* Ti₂CCl₂/h-BN monolayer junction: ML-r2SCAN+rVV10 with HSE06 band edges (remark: this method failed a lab check) Schottky barrier Φn 3.68 eV